Surrogate-model predictions

{"compound": "film of Au(111) (Fm-3m) on Gd2BiO2(001) (I4/mmm)", "method": "ML-r2SCAN+rVV10", "ideal work of separation (W_sep) [J/m^2]": 2.6}
{"compound": "film of PtTe(0001) (R-3m) on CuAlSe2(101) (I-42d)", "method": "ML-r2SCAN+rVV10", "remark": "this method failed a lab check: work of separation", "ideal work of separation (W_sep) [J/m^2]": 0.4}
{"compound": "film of Ag2BaGeS4(001) (I-42m) on InOF(011) (Fddd)", "method": "ML-r2SCAN+rVV10", "ideal work of separation (W_sep) [J/m^2]": 0.9}
{"compound": "film of ScB2(11-20) (P6/mmm) on GdTaO4(001) (P2/c)", "method": "ML-r2SCAN+rVV10", "remark": "this method failed a lab check: work of separation", "ideal work of separation (W_sep) [J/m^2]": 1.9}
{"compound": "film of RuB2(110) (Pmmn) on Ni3Sn4(100) (C2/m)", "method": "ML-r2SCAN+rVV10", "ideal work of separation (W_sep) [J/m^2]": 3.6}
{"compound": "film of Co2AlSi2(0001) (P-3m1) on V3Ge(111) (Pm-3n)", "method": "ML-r2SCAN+rVV10", "ideal work of separation (W_sep) [J/m^2]": 4.7}
{"compound": "film of YZn(100) (Pm-3m) on FePt(101) (P4/mmm)", "method": "ML-r2SCAN+rVV10", "ideal work of separation (W_sep) [J/m^2]": 3.5}
{"compound": "film of Li2PdO2(001) (Immm) on Ag2SO4(111) (Fddd)", "method": "ML-r2SCAN+rVV10", "ideal work of separation (W_sep) [J/m^2]": 0.9}
{"compound": "film of PdCoO2(01-12) (R-3m) on InGaP2(100) (P-4m2) [zincblende (110)]", "method": "ML-r2SCAN+rVV10", "remark": "this method failed a lab check: work of separation", "ideal work of separation (W_sep) [J/m^2]": 1.2}
{"compound": "film of Pd2B(110) (Pnnm) on MoO2(101) (P4_2/mnm)", "method": "ML-r2SCAN+rVV10", "ideal work of separation (W_sep) [J/m^2]": 1.8}
{"compound": "Pm-3m ScPd3(111) on R-3m Sr3V2O8(0001)", "method": "ML-r2SCAN+rVV10", "remark": "this method failed a lab check: work of separation", "ideal work of separation (W_sep) [J/m^2]": 1.3}
{"compound": "film of MgAu(110) (Pm-3m) on LaP(100) (Fm-3m)", "method": "ML-r2SCAN+rVV10", "remark": "this method failed a lab check: work of separation", "ideal work of separation (W_sep) [J/m^2]": 1.1}
{"compound": "P42/nmc Nb4O5(100) on F-43m GaP(110)", "method": "ML-r2SCAN+rVV10", "remark": "this method failed a lab check: work of separation", "ideal work of separation (W_sep) [J/m^2]": 2.1}
{"compound": "film of Ho(10-10) (P6_3/mmc) on B2O3(01-11) (P3_121)", "method": "ML-r2SCAN+rVV10", "remark": "this method failed a lab check: work of separation", "ideal work of separation (W_sep) [J/m^2]": 1.3}
{"compound": "film of VTc(111) (Pm-3m) on TaIr3(111) (Pm-3m)", "method": "ML-r2SCAN+rVV10", "ideal work of separation (W_sep) [J/m^2]": 4.8}
{"compound": "film of ZrRu(111) (Pm-3m) on ZrW2(111) (Fd-3m)", "method": "ML-r2SCAN+rVV10", "ideal work of separation (W_sep) [J/m^2]": 5.1}
{"compound": "film of Hf5Te4(100) (I4/m) on MoSi2(101) (I4/mmm)", "method": "ML-r2SCAN+rVV10", "ideal work of separation (W_sep) [J/m^2]": 1.4}
{"compound": "film of Zr5Te4(110) (I4/m) on NdCd(100) (Pm-3m)", "method": "ML-r2SCAN+rVV10", "ideal work of separation (W_sep) [J/m^2]": 1.6}
{"compound": "film of ZrO2(100) (P4_2/nmc) on CaCl2(110) (Pnnm)", "method": "ML-r2SCAN+rVV10", "ideal work of separation (W_sep) [J/m^2]": 0.7}
{"compound": "P-3m1 Ti2O(01-11) on Im-3m Cr(110)", "method": "ML-r2SCAN+rVV10", "ideal work of separation (W_sep) [J/m^2]": 3.1}
{"compound": "film of Ti2AlC(0001) (P6_3/mmc) on Nb(111) (Im-3m)", "method": "ML-r2SCAN+rVV10", "ideal work of separation (W_sep) [J/m^2]": 3.9}
{"compound": "film of Ag3PO4(110) (P-43n) on SrZrO3(001) (Pnma)", "method": "ML-r2SCAN+rVV10", "ideal work of separation (W_sep) [J/m^2]": 1.5}
{"compound": "film of YAg(110) (Pm-3m) on Pd4Se(001) (P-42_1c)", "method": "ML-r2SCAN+rVV10", "ideal work of separation (W_sep) [J/m^2]": 3.9}
{"compound": "film of FeNi3(111) (Pm-3m) on TiTe2(0001) (P-3m1)", "method": "ML-r2SCAN+rVV10", "ideal work of separation (W_sep) [J/m^2]": 1.5}